Surrogate-model predictions

surrogate HSE06 run on monoclinic HfO₂ in P2₁/c, vanadium at an interstitial site adjacent to H at an interstitial site (remark: shallow levels aren't counted) finished: transition level ε(4+/3+) measured from the VBM = 2.3 eV